* tetragonal Rb2Bi2Hf3S10 (P4_2/m), H interstitial (H_i), at the defect's most favorable μ limit: ML-r2SCAN+rVV10 with HSE06 band edges (remark: further charges may be stable) formation energy with Fermi level at valence band top (charge +1) -0.25 eV
* monoclinic Ba3NpO6 (C2/m), Np on the Ba site (Np_Ba), at the defect's most favorable μ limit: ML-r2SCAN with HSE06 band edges (remark: further charges may be stable) formation energy with Fermi level at valence band top (charge +1) -0.94 eV
* tetragonal CaCe2PN5 (I4/mcm), Ce on the N site (Ce_N), at the defect's most favorable μ limit: ML-r2SCAN with HSE06 band edges (remark: further charges may be stable) formation energy with Fermi level at valence band top (charge +1) 4.09 eV
* triclinic BaY2Si2O7F2 (P-1), H interstitial (H_i), at the defect's most favorable μ limit: ML-r2SCAN with HSE06 band edges (remark: further charges may be stable) formation energy with Fermi level at valence band top (charge +1) -2.02 eV
* tetragonal ordered Al0.5In0.5P (P4_2/nmc), P vacancy (V_P), at the defect's most favorable μ limit: ML-r2SCAN with HSE06 band edges (remark: further charges may be stable) formation energy with Fermi level at valence band top (charge +1) 1.24 eV
* rhombohedral La3YO6 (R-3), C-for-O substitution (C_O), at the defect's most favorable μ limit: ML-r2SCAN with HSE06 band edges (remark: further charges may be stable) formation energy with Fermi level at valence band top (charge +1) 0.62 eV
* Sr2MnS3 (Pnma), Al on Mn's site, in the growth that favours it most: ML-r2SCAN with HSE06 band edges (remark: further charges may be stable) formation energy with Fermi level at valence band top (charge +1) -1.46 eV
* monoclinic BaSc2Si3O10 (P2_1/m), H interstitial (H_i), at the defect's most favorable μ limit: ML-r2SCAN with HSE06 band edges (remark: further charges may be stable) formation energy with Fermi level at valence band top (charge +1) -2.04 eV